* Cd4Al6O13 (Iba2): ML-r2SCAN shifted to the HSE06 gap efficiency of an ideal solar cell 0.5 μm thick by direct absorption 0.7 %
* Na₈TiO₆ (R3̄, No. 148): ML-r2SCAN+U shifted to the HSE06 gap efficiency of an ideal solar cell 0.5 μm thick by direct absorption 0.1 %
* Cd₂GaAs₃ (P1̄, No. 2): ML-r2SCAN+rVV10 shifted to the HSE06 gap efficiency of an ideal solar cell 0.5 μm thick by direct absorption 11.5 %
* Ti₁₃W₂O₃₂ (C2, No. 5): ML-r2SCAN+rVV10 shifted to the HSE06 gap efficiency of an ideal solar cell 0.5 μm thick by direct absorption 0.4 %
* RbK₂Mg₃H₉ (R3̄m, No. 166): ML-r2SCAN shifted to the HSE06 gap efficiency of an ideal solar cell 0.5 μm thick by direct absorption 0.0 %
* Ba₂Ca₆Mn₇TiO₂₄ (P1, No. 1): ML-r2SCAN+U shifted to the HSE06 gap efficiency of an ideal solar cell 0.5 μm thick by direct absorption 14.0 %
* CsKSeO₃ (P3̄m1, No. 164): ML-r2SCAN shifted to the HSE06 gap efficiency of an ideal solar cell 0.5 μm thick by direct absorption 0.0 %
* Gd₂SO₆ (P1, No. 1): ML-r2SCAN shifted to the HSE06 gap efficiency of an ideal solar cell 0.5 μm thick by direct absorption 0.0 %
* C₄H₁₂O₃As₂ (C2/c, No. 15): ML-r2SCAN+rVV10 shifted to the HSE06 gap efficiency of an ideal solar cell 0.5 μm thick by direct absorption 0.0 %
* SrPu(HfO₃)₂ (C2/c, No. 15): ML-r2SCAN shifted to the HSE06 gap efficiency of an ideal solar cell 0.5 μm thick by direct absorption 26.4 %
* AcNb₃(BO₃)₄ (P4̄3n, No. 218): ML-r2SCAN+U shifted to the HSE06 gap efficiency of an ideal solar cell 0.5 μm thick by direct absorption 21.2 %
* CsZn(SCN)₃ (C2/c, No. 15): ML-r2SCAN shifted to the HSE06 gap efficiency of an ideal solar cell 0.5 μm thick by direct absorption 0.0 %